Estimated by a model fitted to DFT

HfO2 (space group Pca21), defect pair of Br on the O site and Nb on the Hf site (BrO–NbHf) / ML-predicted HSE06 (remark: shallow levels aren't counted) / (+/0) donor level above the valence band: 4.16 eV